Estimates for ideal, clean interfaces

* trigonal Ac2O3(01-11) on α-GaGeTe(0001): ML-predicted r2SCAN+rVV10 work of separation W_sep 0.6 J m-2
* cubic V3Si(100) on B2 TbMg(100): ML-predicted r2SCAN+rVV10 work of separation W_sep 3 J m-2
* film of Al(001) on NaTaO3(010) (orthorhombic perovskite type): ML-predicted r2SCAN+rVV10 (remark: this method failed a lab check: a work of adhesion's change between two substrates) work of separation W_sep 0.6 J m-2
* orthorhombic NbB(001) on antifluorite Mg2Si(110): ML-predicted r2SCAN+rVV10 (remark: this method failed a lab check: work of separation) work of separation W_sep 2.8 J m-2
* tetragonal TaP(001) on fluorite-type PtIn2(111): ML-predicted r2SCAN+rVV10 work of separation W_sep 3.1 J m-2
* cubic NdB6(111) on L12 ThRh3(111): ML-predicted r2SCAN+rVV10 work of separation W_sep 3.8 J m-2
* AlB2-type YSi2(11-20) on trigonal AgScSe2(0001): ML-predicted r2SCAN+rVV10 (remark: this method failed a lab check: work of separation) work of separation W_sep 1.5 J m-2
* film of CoAl(110) on ZrO2(100) (polar orthorhombic hafnia structure): ML-predicted r2SCAN+rVV10 (remark: this method failed a lab check: a work of adhesion's change between two substrates) work of separation W_sep 1.5 J m-2
* Pm-3m HoHg(110) on I4/mmm TiAl3(112): ML-predicted r2SCAN+rVV10 work of separation W_sep 2.4 J m-2
* orthorhombic Cu3Ge(100) on B2 PrMg(100): ML-predicted r2SCAN+rVV10 work of separation W_sep 2.2 J m-2
* Pnma Ir2Si(100) on P6/mmm YSi2(10-10): ML-predicted r2SCAN+rVV10 work of separation W_sep 4.9 J m-2
* orthorhombic YGe3(010) on B2 YAg(100): ML-predicted r2SCAN+rVV10 work of separation W_sep 2.9 J m-2
* α-Pt2Si(112) on anti-ThCr2Si2-type La2BiO2(103): ML-predicted r2SCAN+rVV10 work of separation W_sep 1.6 J m-2
* orthorhombic BaPd(010) on tetragonal CuAu(101): ML-predicted r2SCAN+rVV10 work of separation W_sep 1.7 J m-2
* cubic PdCu3(100) on γ′-Cu3Al(001): ML-predicted r2SCAN+rVV10 work of separation W_sep 3.5 J m-2
* hexagonal YCu5(10-10) on bcc Nb(110): ML-predicted r2SCAN+rVV10 work of separation W_sep 3.2 J m-2
* monoclinic InTaO4(110) on orthorhombic MgSiN2(010): ML-predicted r2SCAN+rVV10 work of separation W_sep 2.3 J m-2
* rhombohedral Ni3Se2(01-12) on C15 YPt2(100): ML-predicted r2SCAN+rVV10 work of separation W_sep 2.5 J m-2
* K(110) on HfN(110) (rock salt structure): ML-predicted r2SCAN+rVV10 (remark: this method has passed no lab check, and failed one on pairs that react) work of separation W_sep 1.3 J m-2
* Fe(110) on CdF2(111) (fluorite structure): ML-predicted r2SCAN+rVV10 (remark: this method failed a lab check: a work of adhesion's change between two substrates) work of separation W_sep 1.2 J m-2
* Pm-3m MgAu(110) on P42/ncm AuBr(001): ML-predicted r2SCAN+rVV10 (remark: this method failed a lab check: work of separation) work of separation W_sep 0.4 J m-2
* L12 VIr3(110) on orthorhombic GeSe(001): ML-predicted r2SCAN+rVV10 (remark: this method failed a lab check: work of separation) work of separation W_sep 2.8 J m-2
* Pm-3m YPd3(111) on Pn-3m Cu2O(111): ML-predicted r2SCAN+rVV10 (remark: this method failed a lab check: work of separation) work of separation W_sep 2.8 J m-2
* C2/c V2Se9(110) on F-43m AlAs(110): ML-predicted r2SCAN+rVV10 work of separation W_sep 0.5 J m-2